{"compound": "Ta5TiC6", "space_group": "C2/m", "method": "ML-DFT (r2SCAN)", "reflectance (650 nm) [%]": 60.4}
{"compound": "YSc4Pt5", "space_group": "P4/mmm", "method": "ML-DFT (r2SCAN)", "reflectance (650 nm) [%]": 63.9}
{"compound": "Tm2GaSn3", "space_group": "Fmmm", "method": "ML-DFT (r2SCAN)", "reflectance (650 nm) [%]": 62.9}
{"compound": "YBi2Sb", "space_group": "P4/mmm", "method": "ML-r2SCAN+rVV10", "reflectance (650 nm) [%]": 70.0}
{"compound": "La2YInTe7", "space_group": "Amm2", "method": "ML-r2SCAN+rVV10", "reflectance (650 nm) [%]": 36.8}
{"compound": "Y2CuO4", "space_group": "I4/mmm", "method": "ML-DFT (r2SCAN)", "reflectance (650 nm) [%]": 14.0}
{"compound": "Y3Ni4Cu2", "space_group": "C2/m", "method": "ML-DFT (r2SCAN)", "reflectance (650 nm) [%]": 58.6}
{"compound": "Zr9Sc6Ti3Pd2", "space_group": "I4mm", "method": "ML-DFT (r2SCAN)", "reflectance (650 nm) [%]": 59.7}
{"compound": "TaCu8", "space_group": "I4/mmm", "method": "ML-DFT (r2SCAN)", "reflectance (650 nm) [%]": 62.6}
{"compound": "La2PdAgSb4", "space_group": "P-4m2", "method": "ML-r2SCAN+rVV10", "reflectance (650 nm) [%]": 42.3}
{"compound": "Sc5Zn3Ir3Pd4RuPt2", "space_group": "Cmmm", "method": "ML-DFT (r2SCAN)", "reflectance (650 nm) [%]": 56.8}
{"compound": "Sr2Pt4Sn3O", "space_group": "P-4m2", "method": "ML-DFT (r2SCAN)", "reflectance (650 nm) [%]": 59.4}
{"compound": "YAu2Zn3", "space_group": "P6/mmm", "method": "ML-DFT (r2SCAN)", "reflectance (650 nm) [%]": 65.4}
{"compound": "DyRhCu", "space_group": "P-62m", "method": "ML-DFT (r2SCAN)", "reflectance (650 nm) [%]": 57.7}
{"compound": "La3PAl2", "space_group": "P4/mmm", "method": "ML-DFT (r2SCAN)", "reflectance (650 nm) [%]": 53.8}
{"compound": "GdNb6Sn6", "space_group": "Immm", "method": "ML-DFT (r2SCAN)", "reflectance (650 nm) [%]": 51.6}
{"compound": "SrLa12AlIn3Ni6", "space_group": "P2_1/m", "method": "ML-DFT (r2SCAN)", "reflectance (650 nm) [%]": 54.5}
{"compound": "In16BAs15", "space_group": "I-43m", "method": "ML-r2SCAN+rVV10", "reflectance (650 nm) [%]": 35.0}
{"compound": "W2MoAl", "space_group": "P4_2/mmc", "method": "ML-DFT (r2SCAN)", "reflectance (650 nm) [%]": 57.4}
{"compound": "La8Hf3Zn9Rh20", "space_group": "C2/m", "method": "ML-DFT (r2SCAN)", "reflectance (650 nm) [%]": 55.9}
{"compound": "YZrCo6B4", "space_group": "Pmmm", "method": "ML-DFT (r2SCAN)", "reflectance (650 nm) [%]": 56.2}
{"compound": "BaTi3Ga5", "space_group": "P6/mmm", "method": "ML-DFT (r2SCAN)", "reflectance (650 nm) [%]": 51.7}
{"compound": "Ba4Pd3Ni", "space_group": "Pmm2", "method": "ML-DFT (r2SCAN)", "reflectance (650 nm) [%]": 45.2}
{"compound": "Ca7Hf4Zn29Ge14C3", "space_group": "P4/nmm", "method": "ML-DFT (r2SCAN)", "reflectance (650 nm) [%]": 52.4}